## tetragonal FePt(101)/hexagonal ZnO(112̄0) interface
ML-r2SCAN+rVV10 results
remark: this method failed a lab check
work of separation: 1.83 J/m²

## cubic LaB₆(111)/orthorhombic SiS₂(010) interface
ML-r2SCAN+rVV10 results
remark: this method failed a lab check
work of separation: 0.27 J/m²

## tetragonal LaOCl(001)/tetragonal Bi₂O₂Se(101) interface, lattice match 2
ML-r2SCAN+rVV10 results
remark: this method failed a lab check
work of separation: 0.24 J/m²

## tetragonal ZrH₂(101)/tetragonal Nb₃Si(100) interface
ML-r2SCAN+rVV10 results
remark: this method failed a lab check
work of separation: 2.90 J/m²

## Fm-3m TaC(100) on I4/mmm Ba3In2O6(001)
ML-r2SCAN+rVV10 results
remark: this method failed a lab check
work of separation: 1.27 J/m²

## I41/amd YVO4(100) on Pmna PdP2O6(010)
ML-r2SCAN+rVV10 results
remark: this method failed a lab check
work of separation: 0.75 J/m²

## tetragonal Sr₂TiO₄(001)/orthorhombic AlGaN₂(100) [wurtzite (11-20)] interface
ML-r2SCAN+rVV10 results
remark: this method failed a lab check
work of separation: 2.24 J/m²

## F-43m ZnS(110) on R-3m B6O(0001), fit 3
ML-r2SCAN+rVV10 results
remark: this method failed a lab check
work of separation: 1.98 J/m²

## F-43m CdTe(111)B on Ia-3 Mg3P2(110)
ML-r2SCAN+rVV10 results
remark: this method failed a lab check
work of separation: 0.85 J/m²

## orthorhombic Sr₃As₄(110)/monoclinic GdTaO₄(001) interface, lattice match 2
ML-r2SCAN+rVV10 results
remark: this method failed a lab check
work of separation: 0.82 J/m²

## cubic TbZn(100)/orthorhombic Nb₂B₃(010) interface
ML-r2SCAN+rVV10 results
remark: this method failed a lab check
work of separation: 3.61 J/m²

## cubic ScAl₃(100)/tetragonal Hf₂Si(001) interface
ML-r2SCAN+rVV10 results
remark: this method failed a lab check
work of separation: 3.79 J/m²

## P-31m Ta2N(10-10) on P-3m1 SrMg2N2(10-11), fit 3
ML-r2SCAN+rVV10 results
remark: this method failed a lab check
work of separation: 2.15 J/m²

## hexagonal WC(112̄0)/cubic AlSb(110) interface
ML-r2SCAN+rVV10 results
remark: this method failed a lab check
work of separation: 2.38 J/m²

## tetragonal MnIr(112)/rhombohedral Bi₂Te₃(0001) interface
ML-r2SCAN+rVV10 results
remark: this method failed a lab check
work of separation: 1.87 J/m²

## tetragonal Sn(100)/tetragonal Bi₂O₂Te(101) interface
ML-r2SCAN+rVV10 results
remark: this method failed a lab check
work of separation: 0.61 J/m²

## Fm-3m Li2S(110) on P21/c MoO2(10-1)
ML-r2SCAN+rVV10 results
remark: this method failed a lab check
work of separation: 0.91 J/m²

## rhombohedral RbHoSe₂(0001)/tetragonal MgGeAs₂(110) interface
ML-r2SCAN+rVV10 results
remark: this method failed a lab check
work of separation: 0.26 J/m²

## rhombohedral KHoS₂(101̄4)/orthorhombic Zn₂SnO₄(010) [spinel (110)] interface
ML-r2SCAN+rVV10 results
remark: this method failed a lab check
work of separation: 1.61 J/m²

## cubic K(110)/cubic CaS(100) interface, lattice match 2
ML-r2SCAN+rVV10 results
remark: this method failed a lab check
work of separation: 0.23 J/m²

## P63/mmc PdTe(0001) on Fm-3m Cu(110), fit 4
ML-r2SCAN+rVV10 results
remark: this method failed a lab check
work of separation: 2.23 J/m²

## tetragonal TaBO₄(100)/cubic BaF₂(111) interface, lattice match 3
ML-r2SCAN+rVV10 results
remark: this method failed a lab check
work of separation: 1.06 J/m²

## Pnma Pt3Ge2(001) on P213 OsSi(100)
ML-r2SCAN+rVV10 results
remark: this method failed a lab check
work of separation: 3.03 J/m²

## tetragonal BaTiO₃(100)/tetragonal CuAlTe₂(103) interface
ML-r2SCAN+rVV10 results
remark: this method failed a lab check
work of separation: 0.80 J/m²